Estimated by a model fitted to DFT

compound; method; remark; work of separation W_sep [J m⁻²]
film of TiSi₂(021) [Cmcm] on SrMg₂As₂(0001); ML-r2SCAN+rVV10; this method failed a lab check: work of separation; 1.1
film of RuO₂(110) on ScNiSb(100); ML-r2SCAN+rVV10; this method failed a lab check: work of separation; 2.7
film of BaAgP(11-20) on hexagonal Si₃N₄(10-10); ML-r2SCAN+rVV10; -; 1.9
film of AlP(110) on AgAuF₄(110); ML-r2SCAN+rVV10; -; 1.2
film of LaPb₃(110) on CuAlTe₂(110); ML-r2SCAN+rVV10; this method failed a lab check: work of separation; 0.9
C2/c LaNbO4(22-1) on P21/m Zn3Mo2O9(001); ML-r2SCAN+rVV10; -; 1.2
Nb(110) in contact with N-ended ε-TaN-structured TaN(11−21); ML-r2SCAN+rVV10; this method has passed no lab check, and failed one on pairs that react; 4
film of SrSb₂O₆(11-20) on GaGeTe(0001); ML-r2SCAN+rVV10; -; 0.3